# Output of a DFT surrogate for materials that may not exist (not first-principles results)

tetragonal Sr<sub>2</sub>Pt<sub>4</sub>Al<sub>3</sub>Sb (No. 115); ML-r2SCAN; stiffness matrix element C<sub>66</sub>: 11.3 GPa
tetragonal Y<sub>4</sub>SbTe<sub>3</sub> (No. 139); ML-r²SCAN+rVV10; average sound speed v<sub>avg</sub>: 2.57 km s⁻¹
orthorhombic SrAu<sub>2</sub>SiS<sub>4</sub> (No. 23), (010) surface; ML-r2SCAN; estimated band gap energy at the crystal face: 1.29 eV
film of hexagonal niobium disilicide (10-10) on rhombohedral KPrS<sub>2</sub>(0001); ML-r²SCAN+rVV10; interface dipole Δ: 2.84 eV